Output of a DFT surrogate for known or invented materials (not calculations)

* ZnCdSe (Zn fraction 0.4375)/Al0.6875Ga0.3125As0.25Sb0.75 (substrate: InP(001)): ML-HSE06+SOC predicted first layer's gap 1.68 eV
* In0.6875Ga0.3125As0.375P0.625/InAlP (In fraction 0.5625) (substrate: GaAs(001)): ML-HSE06+SOC predicted first layer's gap 1.20 eV
* GaAs/In0.0625Al0.9375As on InAs(001): ML-HSE06+SOC predicted first layer's gap 0.285 eV
* Al0.125Ga0.875As0.5625Sb0.4375/In0.375Al0.625As0.9375P0.0625 on In0.375Al0.625As(001): ML-HSE06+SOC predicted first layer's gap 0.94 eV
* InAlP (In fraction 0.3125)/AlAsSb (Sb fraction 0.625) (substrate: InP(001)): ML-HSE06+SOC predicted first layer's gap 1.67 eV
* In0.6875Al0.3125As0.9375P0.0625/In0.4375Ga0.5625As0.3125Sb0.6875 (substrate: GaSb(001)): ML-HSE06+SOC predicted first layer's gap 0.72 eV
* Zn0.0625Mg0.9375S/In0.25Al0.75As on InP(001): ML-HSE06+SOC predicted first layer's gap 3.78 eV
* Ge/Si0.46875Ge0.4375Sn0.09375 (substrate: Ge(110)): ML-HSE06+SOC predicted first layer's gap 0.71 eV
* GaN/In0.3125Al0.4375Ga0.25N (substrate: Al0.75Ga0.25N(10−10)): ML-HSE06+SOC predicted first layer's gap 3.37 eV
* GaSb/InPSb (Sb fraction 0.125) (substrate: GaAs(001)): ML-HSE06+SOC predicted first layer's gap 0.470 eV
* InGaAs (In fraction 0.375)/GaAsSb (Sb fraction 0.3125) (substrate: InP(001)): ML-HSE06+SOC predicted first layer's gap 0.60 eV
* ZnSe0.1875Te0.8125/InAs0.8125P0.1875 on GaSb(001): ML-HSE06+SOC predicted first layer's gap 1.71 eV
* In0.75Ga0.25As0.4375P0.5625/InP (substrate: GaSb(001)): ML-HSE06+SOC predicted first layer's gap 0.507 eV
* Si/ZnSSe (Se fraction 0.8125) (substrate: Ge(001)): ML-HSE06+SOC predicted first layer's gap 0.61 eV
* InAlAs (In fraction 0.75)/InAlAs (In fraction 0.5625) (substrate: InP0.375Sb0.625(001)): ML-HSE06+SOC predicted first layer's gap 0.340 eV
* In0.4375Al0.5Ga0.0625Sb/InAsP (P fraction 0.9375) (substrate: GaSb(001)): ML-HSE06+SOC predicted first layer's gap 1.02 eV